ML-r²SCAN with HSE06 band edges predicts that the RhPb/Ge(110) interface (remark: this method failed a lab check) has an electron injection barrier of 0.64 eV. ML-r²SCAN with HSE06 band edges gives the PdCu3/4H-SiC(000-1) interface (remark: this method failed a lab check) an electron injection barrier of 1.27 eV. ML-r²SCAN with HSE06 band edges gives HfNi2Ga on AlGaSb2(110) (remark: this method failed a lab check) an electron injection barrier of 0.33 eV. ML-r²SCAN with HSE06 band edges gives the Mo3Ge/SiGe(110) interface (remark: this method failed a lab check) an electron injection barrier of 0.66 eV. ML-r²SCAN with HSE06 band edges gives RhSi on H-terminated diamond(110) (remark: this method failed a lab check) an electron injection barrier of 4.90 eV. ML-r²SCAN with HSE06 band edges gives the Ni5Ga3/GaSb(110) interface (remark: this method failed a lab check) an electron injection barrier of 0.30 eV. ML-r²SCAN with HSE06 band edges gives the La3Se4/AlN(000-1) interface (remark: this method failed a lab check) an electron injection barrier of 2.89 eV. ML-r²SCAN with HSE06 band edges predicts that the Ni2P/InAlAs2(110) interface (remark: this method failed a lab check) has an electron injection barrier of 0.54 eV. ML-r²SCAN with HSE06 band edges gives HfNi2Ga on AlGaN2(000-1) (remark: this method failed a lab check) an electron injection barrier of 2.08 eV. ML-r²SCAN with HSE06 band edges gives the LaIr5/GaAs(110) interface (remark: this method failed a lab check) an electron injection barrier of 0.59 eV. ML-r²SCAN with HSE06 band edges predicts that the Ca5Ag3/ZnTe(001) interface (remark: this method failed a lab check) has an electron injection barrier of 0.40 eV. ML-r²SCAN with HSE06 band edges gives the TaNi3/Si(100) interface, with interfacial Sb (remark: this method failed a lab check) an electron injection barrier of 0.41 eV. ML-r²SCAN with HSE06 band edges predicts that the CaAg/SiGe(110) interface (remark: this method failed a lab check) has an electron injection barrier of 0.67 eV. ML-r²SCAN with HSE06 band edges gives the HfPd3/diamond(111) interface (remark: this method failed a lab check) an electron injection barrier of 4.23 eV. ML-r²SCAN with HSE06 band edges predicts that the YZn3/β-Ga2O3(-201) interface (remark: this method failed a lab check) has an electron injection barrier of -0.24 eV. ML-r²SCAN with HSE06 band edges gives the NbPtSi/InAlP2(001) interface (remark: this method failed a lab check) an electron injection barrier of 1.16 eV. ML-r²SCAN with HSE06 band edges gives Ti3Pt on ZnO(0001) (remark: this method failed a lab check) an electron injection barrier of -0.62 eV. ML-r²SCAN with HSE06 band edges gives the TaGe2/4H-SiC(000-1) interface (remark: this method failed a lab check) an electron injection barrier of 1.82 eV. ML-r²SCAN with HSE06 band edges gives the Nb3Sn/InGaAs2(001) interface (remark: this method failed a lab check) an electron injection barrier of -0.04 eV. ML-r²SCAN with HSE06 band edges predicts that the HfOs/SiGe(110) interface (remark: this method failed a lab check) has an electron injection barrier of 0.52 eV. ML-r²SCAN with HSE06 band edges predicts that the Ta5Si3/ZnSe(001) interface (remark: this method failed a lab check) has an electron injection barrier of 1.12 eV. ML-r²SCAN with HSE06 band edges gives Pd5B2 on GaAs(001) (remark: this method failed a lab check) an electron injection barrier of 0.72 eV. ML-r²SCAN with HSE06 band edges gives the ZrAg/N-terminated diamond(100) interface (remark: this method failed a lab check) an electron injection barrier of 3.53 eV. ML-r²SCAN with HSE06 band edges gives the TiNiGa/GaN(10-10) interface (remark: this method failed a lab check) an electron injection barrier of 0.76 eV.